Estimated by a model fitted to DFT

Formula, Theory, Remark, Work of separation [J/m²]
TaN(10-10) (P-6m2) deposited on CuTe(001) (Pmmn), ML-r2SCAN+rVV10, -, 0.4
Zr2InN(0001) (P63/mmc) deposited on CrB(010) (Cmcm), ML-r2SCAN+rVV10, -, 5.1
Pt3Sn(111) on top of Li2CO3(001) (zabuyelite structure), ML-r2SCAN+rVV10, this method failed a lab check: a work of adhesion's change between two substrates, 0.5
CoAl(110) (Pm-3m) deposited on ZnSnAs2(110) (I-42d), ML-r2SCAN+rVV10, this method failed a lab check: work of separation, 2